# Approximate values from a learned model for known or invented materials (not calculations)

ML-r2SCAN+rVV10 with HSE06 band edges gives W(110) on tetragonal zirconia-structured ZrO2(101) an electron barrier of 1.65 eV. ML-r2SCAN+rVV10 with HSE06 band edges gives Al3Sc(111) on MgAl2O4(001) an electron barrier of 2.79 eV. ML-r2SCAN+rVV10 with HSE06 band edges gives Pd(111) on α-silicon nitride-structured Si3N4(0001) an electron barrier of 4.38 eV. ML-r2SCAN+rVV10 with HSE06 band edges predicts that Sn(100) on AlPO4(10−12) has an electron barrier of 2.65 eV.